Within ML-r2SCAN with HSE06 band edges, a vacancy on the oxygen sublattice (VO) in orthorhombic BiYO₃ (space group Pnma) (remark: further charges may be stable) is found to have a (0/+1) donor level above the valence band of 2.2 eV. A tantalum self-interstitial (Taᵢ) in orthorhombic DyTaN₂Se (space group Ibam) was studied in ML-HSE (remark: further charges may be stable; 4f levels left out), where its (0/+1) donor level above the valence band equals 1.7 eV. Interstitial O in Na2VO2(AsO4) (space group P-1) was studied in ML-HSE (remark: further charges may be stable), where its (0/+1) donor level above the valence band equals 1.6 eV. Within ML-HSE, a nitrogen-for-oxygen substitution (NO) in monoclinic C₁₆H₆O₈Pb₂ (space group C2/m) (remark: further charges may be stable) is found to have a (0/+1) donor level above the valence band of 0.5 eV. A zirconium-for-yttrium substitution (ZrY) in orthorhombic Y₂Se₃ (space group Fddd) was studied in ML-HSE (remark: further charges may be stable), where its (0/+1) donor level above the valence band equals 1.8 eV. Within ML-r2SCAN with HSE06 band edges, a carbon-for-nitrogen substitution (CN) in tetragonal Li₈N₂Te (space group I4₁md) (remark: further charges may be stable) is found to have a (0/+1) donor level above the valence band of 0.8 eV. A phosphorus-for-silicon substitution (PSi) in monoclinic Li₂SiS₃ (space group Cc) was studied in ML-DD-RSH-CAM (remark: further charges may be stable), where its (0/+1) donor level above the valence band equals 2.9 eV. A fluorine-for-oxygen substitution (FO) in triclinic NdMoO₄Br (space group P-1) was studied in ML-r2SCAN with HSE06 band edges (remark: further charges may be stable; 4f levels left out), where its (0/+1) donor level above the valence band equals 1.9 eV. Within ML-DD-RSH-CAM, a cobalt-for-hafnium substitution (CoHf) in tetragonal Hf₃GeO₈ (space group I-42m) (remark: further charges may be stable) is found to have a (0/+1) donor level above the valence band of 1.1 eV. A fluorine antisite on the sulfur site (FS) in monoclinic PSF (space group P2₁/m) was studied in ML-r2SCAN+rVV10 with HSE06 band edges (remark: further charges may be stable), where its (0/+1) donor level above the valence band equals 0.8 eV. A cadmium self-interstitial (Cdᵢ) in orthorhombic CdZnS₂ (space group Pna2₁) was studied in ML-HSE (remark: further charges may be stable), where its (0/+1) donor level above the valence band equals 2.3 eV. Within ML-HSE, an yttrium-for-barium substitution (YBa) in orthorhombic BaZn₂O₃ (space group Immm) (remark: further charges may be stable) is found to have a (0/+1) donor level above the valence band of 3.2 eV. A tellurium-for-antimony substitution (TeSb) in cubic Ba₂AgSb (space group Fm-3m) was studied in ML-HSE (remark: further charges may be stable), where its (0/+1) donor level above the valence band equals 0.4 eV. The hydrogen interstitial (Hᵢ) in tetragonal NbO(AsO₄) (space group P4/n) was studied in ML-DD-RSH-CAM (remark: further charges may be stable), where its (0/+1) donor level above the valence band equals 4.8 eV. Within ML-HSE, the hydrogen interstitial (Hᵢ) in monoclinic Mg₂Sc₂O₅ (space group P2/c) (remark: further charges may be stable) is found to have a (0/+1) donor level above the valence band of 4.2 eV. A silicon-for-aluminum substitution (SiAl) in cubic Al₄SbAs₃ (space group P-43m) was studied in ML-HSE (remark: further charges may be stable), where its (0/+1) donor level above the valence band equals 1.3 eV. An aluminum-for-zinc substitution (AlZn) in tetragonal MgCdZn₂Se₄ (space group I-42m) was studied in ML-r2SCAN+rVV10 with HSE06 band edges (remark: further charges may be stable), where its (0/+1) donor level above the valence band equals 2.4 eV. Within ML-r2SCAN with HSE06 band edges, a nitrogen-for-oxygen substitution (NO) in hexagonal BaGeTeO₆ (space group P-6c2) (remark: further charges may be stable) is found to have a (0/+1) donor level above the valence band of 1.3 eV. A molybdenum-for-tantalum substitution (MoTa) in rhombohedral Ta₂Ru₃Si₂ (space group R3m) was studied in ML-HSE (remark: further charges may be stable), where its (0/+1) donor level above the valence band equals 0.8 eV. Within ML-HSE, the hydrogen interstitial (Hᵢ) in trigonal ZrS₂ (space group P-3m1) (remark: further charges may be stable) is found to have a (0/+1) donor level above the valence band of 1.7 eV. Within ML-HSE, a silicon-for-gallium substitution (SiGa) in orthorhombic CaGa₂O₄ (space group Pna2₁) (remark: further charges may be stable) is found to have a (0/+1) donor level above the valence band of 5.0 eV. A tin antisite on the magnesium site (SnMg) in orthorhombic MgSnN₂ was studied in ML-HSE (remark: further charges may be stable), where its (0/+1) donor level above the valence band equals 2.3 eV. Within ML-r2SCAN+rVV10 with HSE06 band edges, a holmium-for-cadmium substitution (HoCd) in cubic Cd₄SSe₃ (space group P-43m) (remark: further charges may be stable; 4f levels left out) is found to have a (0/+1) donor level above the valence band of 1.6 eV. The hydrogen interstitial (Hᵢ) in rhombohedral CuRhO₂ (space group R-3m) was studied in ML-r2SCAN with HSE06 band edges (remark: further charges may be stable), where its (0/+1) donor level above the valence band equals 0.9 eV. Within ML-DD-RSH-CAM, an indium-for-cadmium substitution (InCd) in cubic Cd₃BeSe₄ (space group P-43m) (remark: further charges may be stable) is found to have a (0/+1) donor level above the valence band of 2.6 eV. Within ML-DD-RSH-CAM, a selenium antisite on the silicon site (SeSi) in tetragonal BaSi₂Se₅ (space group I-42d) (remark: further charges may be stable) is found to have a (0/+1) donor level above the valence band of 1.0 eV. Within ML-r2SCAN with HSE06 band edges, F on O's site in InGaO3 (space group R-3) (remark: further charges may be stable) is found to have a (0/+1) donor level above the valence band of 3.4 eV. Within ML-r2SCAN with HSE06 band edges, a magnesium self-interstitial (Mgᵢ) in orthorhombic Mg₃TiO₅ (space group Pbam) (remark: further charges may be stable) is found to have a (0/+1) donor level above the valence band of 4.3 eV. A hafnium-for-terbium substitution (HfTb) in alpha-Tb₂S₃ was studied in ML-HSE (remark: further charges may be stable; 4f levels left out), where its (0/+1) donor level above the valence band equals 1.3 eV. Within ML-r2SCAN with HSE06 band edges, a vacancy on the oxygen sublattice (VO) in monoclinic La₂ZnTiO₆ (space group P2₁/c) (remark: further charges may be stable) is found to have a (0/+1) donor level above the valence band of 3.3 eV. A vacancy on the oxygen sublattice (VO) in monoclinic Ca₃SnO₄ (space group P2₁/m) was studied in ML-DD-RSH-CAM (remark: further charges may be stable), where its (0/+1) donor level above the valence band equals 1.9 eV. Within ML-r2SCAN+rVV10 with HSE06 band edges, a fluorine-for-sulfur substitution (FS) in hexagonal GaS (space group P6₃/mmc) (remark: further charges may be stable) is found to have a (0/+1) donor level above the valence band of 1.2 eV.